Pt$_3$CuLa$_2$Sb$_4$ (P$\bar{4}$m2)
functional: ML-r2SCAN
estimated energy band gap: 0.0 eV

Ir$_7$Mn (Fm$\bar{3}$m)
functional: ML-r2SCAN
estimated energy band gap: 0.0 eV

Sn$_2$MgAs$_2$ (R$\bar{3}$m)
functional: ML-r2SCAN+rVV10
estimated energy band gap: 0.0 eV

V$_2$Ge$_3$N (Pmma)
functional: ML-r2SCAN
estimated energy band gap: 0.0 eV

Cu$_3$Y$_2$P (Fmmm)
functional: ML-r2SCAN
estimated energy band gap: 0.0 eV

Sc$_5$PaC$_5$ (Cm)
functional: ML-r2SCAN
estimated energy band gap: 0.0 eV

Mn$_2$LaAsC$_2$ (P2$_1$/m)
functional: ML-r2SCAN
estimated energy band gap: 0.0 eV

Hf$_{14}$Y$_7$Sr$_3$B$_{24}$ (Fm$\bar{3}$m)
functional: ML-r2SCAN
estimated energy band gap: 0.0 eV

FeGe$_4$Pt$_3$O$_{12}$ (Cmcm)
functional: ML-r2SCAN
estimated energy band gap: 0.1 eV

ScSe4 (P4/mcc)
functional: ML-r2SCAN+rVV10
estimated energy band gap: 0.0 eV

U$_3$Tl$_2$Se$_6$ (P4mm)
functional: ML-r2SCAN+rVV10
estimated energy band gap: 0.0 eV

Mg2Al2ZnGaPd11 (Cmmm)
functional: ML-r2SCAN
estimated energy band gap: 0.0 eV

BaMn4Cd3Te9Au4Se3 (P4/mmm)
functional: ML-r2SCAN
estimated energy band gap: 0.1 eV

Zn2CuPtO6 (P4/mbm)
functional: ML-r2SCAN+U
estimated energy band gap: 0.0 eV

Nb4Co2GeBi2B (I4/mcm)
functional: ML-r2SCAN
estimated energy band gap: 0.0 eV

RbH$_2$TeI (Pmma)
functional: ML-r2SCAN+rVV10
estimated energy band gap: 3.2 eV

Pt$_2$PdTi$_4$ (R$\bar{3}$m)
functional: ML-r2SCAN
estimated energy band gap: 0.0 eV

Ti$_2$HfB$_2$C$_2$ (R$\bar{3}$m)
functional: ML-r2SCAN
estimated energy band gap: 0.0 eV

GaNb$_6$Ca (Pm$\bar{3}$)
functional: ML-r2SCAN
estimated energy band gap: 0.0 eV

Sc$_5$C$_3$P (P6$_3$/mmc)
functional: ML-r2SCAN
estimated energy band gap: 0.0 eV

NaAgAl3SbTe4 (Amm2)
functional: ML-r2SCAN+rVV10
estimated energy band gap: 1.1 eV

Mo$_2$Ba$_2$N$_5$ (C2/m)
functional: ML-r2SCAN
estimated energy band gap: 0.0 eV

Ta6RhPt5 (Immm)
functional: ML-r2SCAN
estimated energy band gap: 0.0 eV

CsAgCoCl4 (P21/m)
functional: ML-r2SCAN+U+rVV10
estimated energy band gap: 3.0 eV